# ML estimates for real and hypothetical materials

La2Ga9AgSnAu4 in Amm2 was studied in ML-DFT (r2SCAN), where its ρλ along the worst axis equals 42.5 ×10⁻¹⁶ Ω m². MgRh2Ge2 in P-3m1 was studied in ML-DFT (r2SCAN), where its reflectance at 633 nm equals 48.0 %. Within ML-DFT (r2SCAN), Nb2Mo2C3 in I4/mmm is found to have a lowest bulk plasmon energy of 21.9 eV. Within ML-DFT (r2SCAN), MgTi4MnPtAu in P-4 is found to have a density of states at the Fermi level of 0.693 per eV per atom.